## RbNiAlF₆ (space group #62)
ML-r2SCAN shifted to the HSE06 gap results
photovoltaic efficiency limit of a 0.5 μm film from direct optical transitions: 0.0 %